Q: What does ML-r2SCAN give for Y3Pt4Ga2 (#44)?
A: The plasma energy ħω_p is 3.69 eV.

Task: estimate the ML-r2SCAN+D3 result for amorphous Sb0.39Te0.31Pb0.3 (remark: a learned potential made the glass).
Answer: ΔE_f -0.19 eV/atom

Task: estimate the ML-PBEsol+U result for Ra2Au8I3Cl21 (#9) (remark: without LO-TO splitting).
Answer: highest Γ-point phonon frequency 359 cm⁻¹

Q: What does ML-r2SCAN+rVV10 give for the (11-20) face of CsReCl6 (#148)?
A: The workfunction is 5.99 eV.